At the ML-r²SCAN+rVV10 with HSE06 band edges level, Cr (110)/Ga<sub>2</sub>O<sub>3</sub> (100) (β-gallia structure) shows a Schottky barrier height for electrons of 0.2 eV.
According to ML-r²SCAN+rVV10 with HSE06 band edges, TiN(001) on Sc2O3(110) (bixbyite structure) has a Schottky barrier height for electrons of 1.5 eV.
At the ML-r²SCAN+rVV10 with HSE06 band edges level, Pt(111) on CaO(001) (rock salt structure) shows a Schottky barrier height for electrons of 3.4 eV.
At the ML-r²SCAN+rVV10 with HSE06 band edges level, Au (001)/Ti-terminated CaTiO<sub>3</sub> (010) (orthorhombic perovskite structure) shows a Schottky barrier height for electrons of 0.9 eV.
At the ML-r²SCAN+rVV10 with HSE06 band edges level, Sb (0001)/ZrSiO<sub>4</sub> (100) (zircon structure) shows a Schottky barrier height for electrons of 2.0 eV.
According to ML-r²SCAN+rVV10 with HSE06 band edges, Re (0001)/ZrSiO<sub>4</sub> (101) (zircon structure) has a Schottky barrier height for electrons of 2.8 eV.
At the ML-r²SCAN+rVV10 with HSE06 band edges level, NiAl(110) on NaF(001) (rock salt structure) shows a Schottky barrier height for electrons of 3.3 eV.
According to ML-r²SCAN+rVV10 with HSE06 band edges, CuPd(110) on BeO(10−10) (wurtzite structure) has a Schottky barrier height for electrons of 5.6 eV.
According to ML-r²SCAN+rVV10 with HSE06 band edges, CuZn(110) on AlN(10−10) (wurtzite structure) has a Schottky barrier height for electrons of 3.1 eV.
At the ML-r²SCAN+rVV10 with HSE06 band edges level, CoAl (110)/BaO-terminated BaZrO<sub>3</sub> (001) (cubic perovskite structure) shows a Schottky barrier height for electrons of 1.9 eV.
According to ML-r²SCAN+rVV10 with HSE06 band edges, W (110)/Sr<sub>2</sub>TiO<sub>4</sub> (001) (K2NiF4 structure) has a Schottky barrier height for electrons of -0.2 eV.
According to ML-r²SCAN+rVV10 with HSE06 band edges, Re (0001)/HfO<sub>2</sub> (111) (baddeleyite structure) has a Schottky barrier height for electrons of 1.8 eV.
At the ML-r²SCAN+rVV10 with HSE06 band edges level, Cr (110)/MgTiO<sub>3</sub> (10−14) (ilmenite structure) shows a Schottky barrier height for electrons of 0.8 eV.
At the ML-r²SCAN+rVV10 with HSE06 band edges level, Os (0001)/CdF<sub>2</sub> (111) (fluorite structure) shows a Schottky barrier height for electrons of 0.7 eV.
According to ML-r²SCAN+rVV10 with HSE06 band edges, TiN (001)/SnO<sub>2</sub> (101) (rutile structure) has a Schottky barrier height for electrons of -0.4 eV.
At the ML-r²SCAN+rVV10 with HSE06 band edges level, Au(111) on Sb2O3(100) (valentinite structure) shows a Schottky barrier height for electrons of 1.5 eV.